Surrogate-model predictions for possibly hypothetical materials (not first-principles results)

We ran ML-HSE06 on amorphous As70Al30 oxide (remark: a learned potential made the glass) and found that its estimated gap with tail states is 4.7 eV.

We ran ML-HSE06 on glassy germanium oxynitride (N/(N+O) = 0.33) (remark: a learned potential made the glass) and found that its estimated gap with tail states is 3.4 eV.

When glassy tantalum silicon oxynitride (Si/(Ta+Si) = 0.34, N/(N+O) = 0.32) is calculated with ML-r2SCAN (remark: a learned potential made the glass), the estimated gap with tail states is 2.5 eV.

We ran ML-HSE06 on glassy aluminum silicon oxynitride (Si/(Al+Si) = 0.36, N/(N+O) = 0.27) (remark: a learned potential made the glass) and found that its estimated gap with tail states is 4.4 eV.